## rhombohedral ZrNbCCl [R3m]
ML-r2SCAN+D4 results
ΔE_f: -1.12 eV/atom

## orthorhombic cobalt monocarbide [Cmcm]
ML-r2SCAN+rVV10 results
ΔE_f: 0.23 eV/atom

## rhombohedral Ba3SrSnO6 [R-3c]
ML-r2SCAN results
ΔE_f: -2.73 eV/atom

## tetragonal CaPt4O5 [I4/m]
ML-r2SCAN+rVV10 results
ΔE_f: -0.98 eV/atom